Task: estimate the ML-r2SCAN+rVV10 result for a Mg(0001)/Li2O(111) stack (remark: this method failed a lab check).
Answer: interface separation energy 0.3 J/m^2

Task: estimate the ML-r2SCAN+rVV10 result for a Ru(0001)/MoSi-terminated Mo5Si3(110) stack (remark: this method failed a lab check).
Answer: interface separation energy 5.0 J/m^2

Task: estimate the ML-r2SCAN+rVV10 result for a Pb(001)/O-terminated PtCoO2(0001) stack (remark: this method failed a lab check).
Answer: interface separation energy 2.2 J/m^2

Q: What does ML-r2SCAN+rVV10 give for Pb(001) on TeO2(100) (paratellurite structure) (remark: this method failed a lab check)?
A: The interface separation energy is 0.3 J/m^2.

Task: estimate the ML-r2SCAN+rVV10 result for a Co(0001)/PtSi(011) stack (remark: this method failed a lab check).
Answer: interface separation energy 3.2 J/m^2

Q: What does ML-r2SCAN+rVV10 give for CuPd(110) on ScB2(10−11) (aluminium diboride structure) (remark: this method failed a lab check)?
A: The interface separation energy is 3.5 J/m^2.

Q: What does ML-r2SCAN+rVV10 give for a Ru(0001)/graphite-structured C(0001) stack (remark: this method failed a lab check)?
A: The interface separation energy is 0.9 J/m^2.

Q: What does ML-r2SCAN+rVV10 give for an Os(0001)/V2C(111) stack (remark: this method failed a lab check)?
A: The interface separation energy is 4.5 J/m^2.

Q: What does ML-r2SCAN+rVV10 give for a Rh(111)/TiSi-terminated Ti5Si3(0001) stack (remark: this method failed a lab check)?
A: The interface separation energy is 5.1 J/m^2.

Q: What does ML-r2SCAN+rVV10 give for a Sn(100)/PdCoO2(01−12) stack (remark: this method failed a lab check)?
A: The interface separation energy is 1.4 J/m^2.

Q: What does ML-r2SCAN+rVV10 give for a Na(110)/LaScO3(100) stack (remark: this method failed a lab check)?
A: The interface separation energy is 0.6 J/m^2.

Task: estimate the ML-r2SCAN+rVV10 result for a CuPd(110)/ZrSiO4(101) stack (remark: this method failed a lab check).
Answer: interface separation energy 1.3 J/m^2